These calculated values have been blurred a little, so none is exact.

With exchange and correlation described by approximate PBE0, the trap level Et − Ev (+1/0) for Zr-site Y in ordered Hf0.5Zr0.5O2 (Pc, no. 7, modeled as an ordered alloy) (remark: the host may rearrange around Y_Zr(+1)) is about 0.51 eV.
Going by approximate r²SCAN, the lowest energy found at a separation of 4.09 Å relative to the nearest-neighbor pair (charge state -2) for N on O's site next to Zn on Ga's site in InGaZnO4 (P2/m, an ordered alloy) should be -0.17 eV.
Based on approximate r2SCAN+rVV10, the work of separation (WoS) for P4/mmm TiAlN2(001) [rock salt (100)] on Fm-3m PbSe(100) (remark: this method failed a lab check: work of separation) is estimated at 1.0 J/m².
The approximate r²SCAN number for the pair binding energy for (H(i)-H(i))× from H(i)′ + H(i)• (positive = bound) of an interstitial H atom paired with an interstitial H atom in theta-aluminium oxide (C2/m, no. 12) is about 1.44 eV.
The pair binding energy for (P(C)-C(i))• from P(C)• + C(i)× (positive = bound) that approximate r²SCAN assigns to C-site P paired with a native C interstitial in 4H-silicon carbide (P63mc, no. 186) is -0.2 eV.
In the case of Te in place of As or P at the interface of In0.5Al0.5As on InP(001) (1.43×10¹⁴ per cm²), the bulk-to-interface segregation energy ΔE_seg (In0.5Al0.5As bulk reference) from approximate r²SCAN is -0.11 eV.
In the case of an interstitial hydrogen atom at the interface of In0.25Ga0.75As grown on (001)-oriented GaAs (areal density 1.56 × 10¹⁴ cm⁻²), the partitioning energy (bulk In0.25Ga0.75As minus bulk GaAs) from approximate r²SCAN is about -0.17 eV.
Method: approximate HSE; property: pair binding energy for neutral defects (positive = bound); structure: In-site Mg paired with In-site Zn in cubic indium sesquioxide; value: 1.44 eV.
With exchange and correlation described by approximate r2SCAN+rVV10 with HSE06 band edges, the conduction band offset of HfZrO4 with respect to LuNbO4 for monoclinic HfZrO4 (001) [ferroelectric hafnia (100)] deposited on LuNbO4 (010) is about 0.65 eV.
Note that the approximate r²SCAN energy at the top of the highest solute-atom jump for diffusion of Ga-site Al via Ga vacancies in gallium(III) phosphide (GaP) (F-43m, no. 216, zinc-blende, triply negative) is about 1.64 eV.
Approximate HSE puts the pair binding energy for neutral defects (positive = bound) for F on N's site next to Si on Ga's site in wurtzite GaN (P63mc) at -0.4 eV.
The predicted lowest site segregation energy ΔE_seg for S in hcp Co at 700 K, using approximate r²SCAN, is about -0.36 eV.
The predicted energy difference ΔE (substitutional site in the 3rd Si atomic plane minus main interfacial site) for phosphorus occupying Ge or Si lattice sites at the interface of germanium on (001)-oriented silicon (areal density 1.69 × 10¹⁴ cm⁻²), using approximate HSE, is about -0.02 eV.
Within approximate r2SCAN+rVV10 with HSE06 band edges, the valence band offset of SnSe2 with respect to ZrS2 for the 2D heterostructure ZrS2/SnSe2 (remark: this method failed a lab check: barrier for holes) comes to 0.07 eV.
This section concerns Zn-site In paired with an O-site vacancy in wurtzite zinc(II) oxide, whose pair binding energy for EF at the VBM (positive = bound) in approximate HSE is about -1.86 eV.
Q: What is the approximate HSE pair binding energy for neutral defects (positive = bound) for Si-site Hf paired with Si-site Mg in β-silicon nitride (P63/m, no. 176)? A: about 0.52 eV.
The table lists the approximate dielectric-dependent hybrid+SOC conduction band offset of PbZr0.75Ti0.25O3 with respect to SrZrO3 for SrZrO3/PbZr0.75Ti0.25O3 on PbZr0.75Ti0.25O3(001) (remark: this method failed a lab check: barrier for electrons) as -1.29 eV.
